Machine-learning estimates, not calculations

formula & space group & system & method & remark & result \\
\hline
monoclinic ZrO2 & - & 1NN complex of N at an interstitial site with a single Be interstitial & surrogate HSE06 & - & binding energy evaluated at mid-gap 1.37 eV \\
diamond cubic Si & Fd-3m & tellurium substituting for silicon paired with a cobalt interstitial & surrogate HSE06 & - & binding energy (attraction positive) for Te_Si(+2) + Co_i(+1) → Te_Si–Co_i(+3) -0.83 eV \\
Si3N4 & - & mobile interstitial Nb, q = 0, β-phase & ML-predicted r2SCAN & - & long-range migration barrier 0.93 eV \\
HfSiO4 & I41/amd, No. 141 & interstitial vanadium diffusion, zircon-type, q=+3 & surrogate r²SCAN & - & migration barrier 0.74 eV \\
ZnSe & - & P on Se moving with a neighbouring V_Se in the +1 charge state, zinc-blende & estimated HSE06 & - & rate-limiting migration barrier 1.65 eV \\
rhombohedral LaAlO3 & - & hafnium replacing an aluminum atom paired with selenium substituting for oxygen & estimated HSE06 & shallow levels aren't counted & +5/+3 transition level relative to the CBM (downward) 4.83 eV \\
monoclinic HfO2 & - & C on O's site next to Li on Hf's site & surrogate HSE06 & - & fixed-charge binding energy for C_O(+6) + Li_Hf(-3) → C_O–Li_Hf(+3) 5.28 eV \\
orthorhombic Si2N2O & - & P-on-O substitution directly beside the Ni_i defect & surrogate HSE06 & shallow levels aren't counted & +2/+1 level, VBM-referenced 0.32 eV \\
zinc-blende GaP & - & In at a site normally held by Ga directly beside substitutional Ca on the Ga site & ML-estimated HSE06 & - & fixed-charge binding energy for Ca_Ga(-1) + In_Ga(0) → Ca_Ga–In_Ga(-1) -0.04 eV \\
HfZrO4 & Pc & Ta_Zr substitutional defect directly beside P on the Zr sublattice, an ordered alloy & estimated HSE06 & - & defect-pair binding energy for P_Zr(-3) + Ta_Zr(-3) → P_Zr–Ta_Zr(-6) -0.52 eV \\
SiC & F-43m & vanadium migration by the interstitial mechanism, 3C, charge +3 & estimated hybrid DFT (HSE06) & - & migration barrier 2.71 eV \\
theta-aluminium oxide & - & Al-site Si paired with an interstitial vanadium atom & ML-HSE & shallow levels aren't counted & double donor level (2+/1+) above E$_{v}$ 4.39 eV \\
ZB InP & - & As_P-Ga_In pair & surrogate HSE06 & - & binding energy evaluated at the conduction band's bottom 0.06 eV \\
cubic BN & - & Ru_i in charge state +1 & ML-estimated r2SCAN & - & activation energy for migration 1.64 eV \\
wurtzite AlN & - & Fe_Al-P_N pair & ML-predicted HSE06 & shallow levels aren't counted & ε(+1/0) referenced to the valence band edge 1.52 eV \\
cubic Sc2O3 & Ia-3 & complex of the F_i defect and Zn on the Sc sublattice at nearest-neighbour separation & ML-estimated HSE06 & shallow levels aren't counted & ε(-1/-2) − E_V 1.75 eV \\
wurtzite GaN & - & nearest-neighbour pair of the Cu_i defect and Si occupying one Ga site & ML-estimated HSE06 & shallow levels aren't counted & thermodynamic charge transition level (+2/0) from the valence band 2.55 eV \\
α-quartz SiO2 & - & As on Si's site next to Na on Si's site & surrogate HSE06 & shallow levels aren't counted & charge transition level (-2/-4) below the conduction band minimum 1.04 eV \\
bixbyite In2O3 & - & nearest-neighbour configuration of a single Mg atom replacing In and substitutional Ba on the In site & ML-HSE06 & - & binding energy at E_F = the conduction band's bottom -0.24 eV \\
zinc-blende SiGe & F-43m & As_Si-O_Ge complex, an ordered alloy & ML-estimated HSE06 & shallow levels aren't counted & E(0/-1) − E_VBM 0.78 eV \\
beta-Ga2O3 & - & one Ta atom in place of a host Ga atom adjacent to La on the Ga sublattice & estimated HSE06 & - & binding energy (positive if they attract) (La_Ga(0) + Ta_Ga(+2) → La_Ga–Ta_Ga(+2)) 0.2 eV \\
hexagonal La2O3 & - & complex of Sr in place of one La atom and W at a La site & ML-predicted HSE06 & - & binding energy (positive if they attract) (Sr_La(-1) + W_La(0) → Sr_La–W_La(-1)) 0.14 eV \\
ZnO & - & Ba_Zn bound to a nearest-neighbour Zn vacancy carrying total charge -2, wurtzite & ML-predicted HSE06 & - & migration barrier 1.63 eV \\
rhombohedral YOF & - & mobile interstitial Ru in charge state +2 & ML-estimated r2SCAN & - & kinetic barrier to long-range diffusion 2.42 eV \\